Neural-network predictions for real and hypothetical materials:

1. monoclinic Nb2FeMnCa2Co2O11F [#9]: ML-r2SCAN meta-GGA estimated electronic band gap 0.54 eV
2. tetragonal AlBeMgCuS4 [#82]: ML-r2SCAN meta-GGA estimated electronic band gap 2.74 eV